compound; space group; system; functional; formation energy [eV]
Ga2SrO4; Imma; neutral oxygen vacancy (VO), at the O-rich extreme; ML-DFT (r2SCAN); 4.5
Ba2NiUO6; Fm-3m; neutral O vacancy, O-rich; ML-DFT (r2SCAN); 4.5
PbZr2Se6; C2/m; neutral selenium vacancy (VSe), at the Se-rich extreme; ML-DFT (r2SCAN); 1.0
NaMgBiS3; C2/c; neutral sulfur vacancy (VS), at the S-rich extreme; ML-r2SCAN+rVV10; 2.4
Nb4Cr8Ni9Ir3C9; R3m; neutral nickel vacancy (VNi), at the Ni-rich extreme; ML-DFT (r2SCAN); 1.1
Nb2CuGe4; R-3m; neutral Cu vacancy, Cu-rich; ML-DFT (r2SCAN); 0.6
NiIn5; Cmmm; neutral nickel vacancy (VNi), at the Ni-rich extreme; ML-DFT (r2SCAN); 0.3
Sr15Hf18C6N38; P2/m; neutral strontium vacancy (VSr), at the Sr-rich extreme; ML-DFT (r2SCAN); 2.9
La2IrCr3; R-3m; neutral lanthanum vacancy (VLa), at the La-rich extreme; ML-DFT (r2SCAN); 1.9
zircon-type hafnium silicate; -; neutral oxygen vacancy (VO), at the O-rich extreme; ML-r2SCAN0; 6.2
α-copper(II) iodate; -; neutral oxygen vacancy (VO), at the O-rich extreme; ML-DFT (r2SCAN); 1.4
BP (boron phosphide); P6_3mc; neutral boron vacancy (VB), at the B-rich extreme; ML-DFT (r2SCAN); 4.0
Ni3Pt2B2; C2/c; neutral platinum vacancy (VPt), at the Pt-rich extreme; ML-DFT (r2SCAN); 1.4
In4SbP3; P-43m; neutral phosphorus vacancy (VP), at the P-rich extreme; ML-r2SCAN+rVV10; 2.5
Ca3Fe2O7; Cmc2_1; neutral calcium vacancy (VCa), at the Ca-rich extreme; ML-r2SCAN+U; 8.4
Al4H4O2N2; P-1; neutral oxygen vacancy (VO), at the O-rich extreme; ML-r2SCAN+rVV10; 6.2